Rough figures, taken from calculations and perturbed at random

According to approximate HSE06, the La–Sr complex (La_Hf–Sr_Hf) in monoclinic HfO2 (remark: the host may rearrange around La_Hf–Sr_Hf(0); the host may rearrange around La_Hf–Sr_Hf(-1)) has a (0/1-) acceptor level above the valence band of 1.07 eV.